Values estimated by a neural network for materials that may not exist (not calculations).

ML-r2SCAN+U+rVV10 shifted to the HSE06 gap run on Al2Br8FrK in P-1 finished: direct-transition absorption onset at α = 1 × 10⁴ cm⁻¹ = 5.68 eV
ML-r²SCAN run on Cr2CoC in I4/mmm finished: A_U = 0.46
ML-r2SCAN+D4 run on Pd3S8 in P-1 finished: total DOS at the Fermi energy = 0.388 per eV per atom
ML-r²SCAN run on Au5BaNaSn2 in P4/mmm finished: interband ε_2 at 5 eV = 4.54